Ba2MgMn2Sn3O10 in Cm
functional: ML-r²SCAN
electron band mass: 0.60 mₑ

Mg$_{4}$O$_{9}$P$_{2}$ in P2$_{1}$, monoclinic
functional: ML-r²SCAN
electron band mass: 0.49 mₑ

Nb$_{4}$Li$_{2}$O$_{11}$ in C2/m, monoclinic
functional: ML-r2SCAN+rVV10
electron band mass: 1.34 mₑ

Mg$_{2}$CrO$_{7}$Se in P2$_{1}$, monoclinic
functional: ML-r²SCAN
electron band mass: 16.2 mₑ

RuIrCo$_{2}$F$_{12}$ in R-3, rhombohedral
functional: ML-r2SCAN+U
electron band mass: 17.0 mₑ

PdSrF$_{6}$ in R-3, rhombohedral
functional: ML-r²SCAN
electron band mass: 6.2 mₑ

Ga$_{2}$InS$_{4}$ in P1, triclinic
functional: ML-r2SCAN+rVV10
electron band mass: 0.90 mₑ

lithium zinc vanadate in I-4, tetragonal
functional: ML-r²SCAN
electron band mass: 3.3 mₑ

Mo$_{2}$LaNaO$_{8}$ in I-4, tetragonal
functional: ML-r²SCAN
electron band mass: 2.53 mₑ

In$_{2}$PWN$_{3}$ in P1, triclinic
functional: ML-HSE06 with spin-orbit coupling where it matters, over all directions
electron band mass: 0.51 mₑ

Sr$_{2}$TeSe in R-3m, rhombohedral
functional: ML-r2SCAN+rVV10
electron band mass: 0.38 mₑ

La$_{4}$SrSi$_{3}$O$_{13}$ in P6$_{3}$, hexagonal
functional: ML-r²SCAN
electron band mass: 7.4 mₑ

Mn$_{2}$PoS in P-4m2, tetragonal
functional: ML-r2SCAN+rVV10
electron band mass: 1.05 mₑ

K2U2O7 in C2/m
functional: ML-r²SCAN
electron band mass: 9.0 mₑ

cadmium metaphosphate in I4/mmm, tetragonal
functional: ML-r²SCAN
electron band mass: 0.50 mₑ

UGaSrO$_{5}$ in C2/c, monoclinic
functional: ML-r2SCAN+U
electron band mass: 3.3 mₑ

Ac9Sm3Be8Fe4O30 in I4/m
functional: ML-r²SCAN
electron band mass: 3.3 mₑ

C$_{8}$H$_{18}$N$_{4}$O$_{3}$ in C2/c, monoclinic
functional: ML-r2SCAN+rVV10
electron band mass: 4.4 mₑ

K$_{2}$In(SeO$_{4}$)$_{2}$·6H$_{2}$O in P2$_{1}$/c, monoclinic
functional: ML-r2SCAN+U
electron band mass: 0.89 mₑ

Sc$_{4}$Ge$_{3}$S$_{12}$ in R3c, rhombohedral
functional: ML-r²SCAN
electron band mass: 2.26 mₑ

CuRbS$_{4}$ in P2$_{1}$2$_{1}$2$_{1}$, orthorhombic
functional: ML-r2SCAN+rVV10
electron band mass: 1.59 mₑ

GaSrCl$_{5}$ in C2/c, monoclinic
functional: ML-r²SCAN
electron band mass: 0.63 mₑ

Y3AsO6 in Cmc21
functional: ML-r²SCAN
electron band mass: 2.14 mₑ

Mg$_{2}$Ca$_{2}$Sb$_{2}$O in P6$_{3}$/mmc, hexagonal
functional: ML-r2SCAN+rVV10
electron band mass: 0.35 mₑ

bismuth orthophosphate in P3m1, trigonal
functional: ML-r²SCAN
electron band mass: 0.69 mₑ

Mg$_{3}$O$_{4}$F$_{2}$ in Pmn2$_{1}$, orthorhombic
functional: ML-r2SCAN+U
electron band mass: 2.03 mₑ

BiNbO$_{4}$ in P2, monoclinic
functional: ML-r2SCAN+U
electron band mass: 1.64 mₑ

V$_{3}$InO$_{9}$ in Pnma, orthorhombic
functional: ML-r²SCAN
electron band mass: 5.2 mₑ

ScTlRb$_{2}$Br$_{6}$ in R-3, rhombohedral
functional: ML-r2SCAN+rVV10
electron band mass: 2.54 mₑ

CuYRbCl$_{5}$ in C2/c, monoclinic
functional: ML-r2SCAN+rVV10
electron band mass: 1.08 mₑ

Li$_{2}$NaRb$_{3}$K$_{2}$CsP$_{3}$ in P-1, triclinic
functional: ML-r2SCAN+rVV10
electron band mass: 0.254 mₑ

MgCs$_{2}$Te$_{2}$ in Cmc2$_{1}$, orthorhombic
functional: ML-r2SCAN+rVV10
electron band mass: 0.28 mₑ